# Surrogate-model predictions for real and hypothetical materials (not simulated directly)

When amorphous Al63Mg18La14Si5 oxide is calculated with an ML model of a learned potential, the density is 3.53 g/cm³. We ran an ML model of a learned potential on amorphous aluminum-germanium-silicon-arsenic (11 at.% Al, 25 at.% Ge, 37 at.% Si and 27 at.% As) and found that its density is 4.14 g/cm³. We ran an ML model of a learned potential on amorphous arsenic-tellurium-selenium (30 at.% As, 38 at.% Te and 32 at.% Se) and found that its density is 4.93 g/cm³. When amorphous germanium-antimony-selenium (40 at.% Ge, 45 at.% Sb and 15 at.% Se) is calculated with an ML model of a learned potential, the density is 5.43 g/cm³. When amorphous silicon-antimony-tellurium (49 at.% Si, 20 at.% Sb and 31 at.% Te) is calculated with an ML model of a learned potential, the density is 4.54 g/cm³. When a-Ga<sub>25.7</sub>Ta<sub>9.2</sub>Sr<sub>1.8</sub>O<sub>63.3</sub> is calculated with an ML model of a learned potential, the density is 5.19 g/cm³. We ran an ML model of a learned potential on amorphous germanium-tellurium (11 at.% Ge and 89 at.% Te) and found that its density is 5.60 g/cm³. We ran an ML model of a learned potential on a-Mg<sub>41.7</sub>Ti<sub>7.4</sub>O<sub>39.7</sub>N<sub>11.2</sub> and found that its density is 3.14 g/cm³.